Machine-learning estimates, not calculations

We ran estimated HSE06 on an extra N atom between lattice sites next to one Sn atom in place of a host Ga atom in α-GaN and found that its binding energy of the complex formed via Sn_Ga(+1) + N_i(-1) → Sn_Ga–N_i(0) is 0.68 eV. When the V_Ga-Li_i pair in beta-Ga2O3 in C2/m is calculated with estimated HSE06, the binding energy for v_Ga(-2) + Li_i(+1) → v_Ga–Li_i(-1) is 2.42 eV.